Estimates, from a fitted model

# ML-estimated bulk modulus [GPa]; ML-estimated formation enthalpy [eV/at.]; ML-estimated linear thermal expansion coefficient [10⁻⁶/K]; ML-estimated Debye temperature θ_D [K]
Ba1 Bi1 Br1 O2 is 40.0 -2.12 18.1 187
Ge2 Li1 Mg2 Sm1 is 60 -0.59 15.1 384
Ca1 Co1 H6 Li1 is 47.8 -0.43 20.3 558
In₀.₈₂₃₂Ga₀.₀₁₆₈Te is 27.0 -0.40 16.8 156
Ba6Co(AlN2)2N3 is 63 -0.95 14.6 258
Cr1 Mn1 Rh1 is 150 -0.20 11.7 383
Al1 N4 Si1 Ti6 is 207 -1.49 9.6 721
TaAsCr2O8 is 162 -2.32 5.2 559
Ge1 Nd2 Ni2 is 82 -0.60 13.2 239
O4 V1 W1 is 210 -2.35 7.0 494
Zr3Ge1.97Pd0.03 (P4/mbm) is 125 -0.91 9.8 370
Cr2 Pt1 is 216 -0.16 9.7 383
Ga0.6Al0.4 is 67 -0.04 19.9 311
H4 I1 N1 O6 Ta4 is 88 -1.74 11.2 308
As3 Cu1 Ge2 is 74 -0.06 8.1 311
Sr3Sc4Mn4H6O20 is 109 -2.50 10.9 510
Al2 Mg3 S12 Si3 (Ia-3d) is 70 -1.25 10.4 418
Y2Zn2O7 is 161 -2.46 10.3 495
Tl2S3 is 23.9 -0.24 20.7 142
HoO is 149 -3.12 11.5 361
Mg₂Ge₀.₉₂Sn₀.₀₈ (Fm-3m) is 53 -0.35 15.0 467
Co3 Hf1 is 179 -0.31 10.9 322
Ta₀.₁W₀.₉B (Cmcm) is 355 -0.41 6.0 550
B6 Cd4 O15 W4 is 114 -1.93 7.5 350